The following values are all machine-learning estimates of the named functional's results, rather than calculations or measurements. Some random noise has been added.

Density functional theory with ML-estimated r2SCAN+rVV10 puts the interfacial work of separation (both surfaces relaxed, impurity retained by the one that binds it more strongly) for Sn(100) bonded to ZrSiO4(101) (zircon structure) with F at a coverage of 1.10 ML in between (remark: this method failed a lab check: a work of adhesion's change between two substrates) at 1.89 J/m2.
The table lists the ML-estimated HSE06 defect-defect binding energy for the first-neighbour pair formed by Br substituting for C and the Ag interstitial in 4H-SiC (remark: all defects neutral) as about 0.8 eV.
Note that the ML-estimated r2SCAN solute segregation energy (energy with the dopant at its preferred interface site less that with it in the semiconductor) for the C_Si substitutional defect in the interfacial region of CuAl (relaxed from COD 9017528)/Si(111) (remark: an idealized interface) is about 0.55 eV.
This section concerns a layer of Co(0001) on a substrate of rock salt-type TiN(110) with 0.17 ML of H sandwiched between them (remark: this method has passed no lab check, and failed one on pairs that react), whose film-substrate work of separation (including relaxation, with the impurity remaining on the surface where it is more stable) in ML-estimated r2SCAN+rVV10 is 2.86 J/m2.
For the interface segregation energy for the Be/Ge(110) interface with interstitial Cr (remark: an idealized interface), the ML-estimated r2SCAN value is about -2.0 eV.
The value we adopt for the ML-estimated HSE06 incremental binding energy (separate cluster and interstitial minus the combined complex, all neutral) of an extra Li atom between lattice sites trapped by the Sn3V cluster in Ge (Fd-3m) is 1.1 eV.
Applied to a complex of the Cd-on-Zn substitution and one Ca atom in place of a host Ga atom at nearest-neighbour separation in InGaZnO4, ML-estimated HSE06 gives the neutral complex binding energy as 0.5 eV.
In the case of an interface holding 4.9 atoms of O per square nanometre between Mo(110) and SrO-ended SrTiO3(001) (cubic perovskite structure) (remark: this method failed a lab check: a work of adhesion's change between two substrates), the relaxed adhesion energy (work per area to split the interface, minimized over which surface keeps the impurity) from ML-estimated r2SCAN+rVV10 is about 1.05 J/m².
For the Ta interstitial next to the Zn_i defect in SiGe (F-43m), the pair binding energy (neutral charge states, negative if unbound) at the ML-estimated HSE06 level of theory is about 0.7 eV.
In the case of Be on a host lattice site at the junction of Gd and SiGe(001) (remark: an idealized interface), the interfacial segregation energy from ML-estimated r2SCAN is -1.3 eV.
The ML-estimated r2SCAN result for the work of separation (relaxed, with the impurity staying on whichever surface gives the lower energy) of the NiAl(110)/rock salt-type HfN(001) boundary decorated with 9.8e14 atoms/cm² of Cr (remark: not checked against measurements) is about 2.6 J/m².
